Estimates, from a fitted model

For each compound: ML-estimated bulk modulus B [GPa]; ML-estimated melting point [K]; ML-estimated formation enthalpy [eV/atom]; ML-estimated Debye temperature [K]; ML-estimated highest zone-centre phonon frequency [cm⁻¹]
RbBi3 = 31, 683, -0.28, 114, 101
HgSb2S4 = 25, 758, -0.27, 160, 338
Zn2BiPO6 = 90, 1229, -1.96, 356, 1065
Cs6Mo2S7 = 16, 1127, -1.24, 140, 465
Al6P = 80, 966, -0.14, 465, 414
Mn2V2S7 = 46, 1185, -0.92, 303, 413
Rb2CoSe2 = 21, 1054, -1.00, 158, 260
Fe(BrO3)2 = 28, 593, -0.33, 255, 911
Zr(CrO4)2 = 53, 1190, -2.19, 368, 1006
Ba3SbBO3 = 41, 1682, -2.50, 236, 1162
Eu4P2.3V0.7O4 = 90, 1765, -2.59, 308, 541
Zr0.96Y0.04O1.971 = 180, 2619, -3.81, 565, 731
TiMnFe2 = 190, 1769, -0.19, 480, 305
Ta2SiC = 260, 2583, -0.61, 406, 667
LiGa3 = 54, 594, -0.21, 310, 314
TaGaFe2 = 210, 1927, -0.29, 444, 284
TlScCr4O8 = 170, 2078, -2.47, 478, 715
S4Mn2As5 = 29, 934, -0.41, 230, 384
LaSn2 = 55, 1461, -0.72, 218, 160
Al1.75Pt2.25 = 200, 1677, -0.97, 309, 366
Ta0.99Nb0.01C0.98 = 350, 4105, -0.75, 595, 587
Ba3Yb2O6 [I4/mmm] = 90, 2193, -3.35, 308, 544
Nb2O = 230, 2175, -1.45, 454, 503
BaSi3Ag6S10 = 47, 1136, -0.73, 215, 572
AlIn = 54, 584, 0.02, 199, 215
ZrC0.9544Si0.0096 = 220, 3677, -1.06, 710, 481
Sr3Cr2(SiO4)3 [Ia-3d] = 150, 2150, -3.14, 629, 955
CeGe2O6 = 140, 1559, -2.52, 467, 826
Cs4SiAl4 = 19, 823, -0.17, 165, 417
cerium zirconate (Ce2Zr2O7) = 170, 2589, -3.85, 489, 671
TmO2 = 180, 2390, -3.43, 418, 789
CaNiTi2O6 = 170, 1929, -2.95, 606, 778